These calculated values have been blurred a little, so none is exact

| compound | symmetry | case | method | remark | result |
|---|---|---|---|---|---|
| monoclinic HfO2 | P21/c | Ca_Hf-Ti_Hf pair | approximate HSE06 | the host may rearrange around Ca_Hf–Ti_Hf(+2); the host may rearrange around Ca_Hf–Ti_Hf(+1) | transition level above valence band (+2/+1) 0.3 eV |
| α-Al2O3 | - | interstitial H with one Hf atom in place of a host Al atom as its nearest neighbour | approximate HSE06 | - | +2/0 level relative to the VBM 3.89 eV |
| 4H-SiC | P63mc | Sc_Si substitutional defect and C on the Si sublattice side by side | approximate HSE06 | - | thermodynamic charge transition level (+1/0) from the valence band -0.29 eV |
| Hf0.5Zr0.5O2 in hafnia's polar orthorhombic form, with Hf and Zr in alternate (001) planes | - | Si_Hf substitution paired with an extra, interstitial O atom | approximate HSE06 | - | (+2/0) level measured from the valence band maximum 0.84 eV |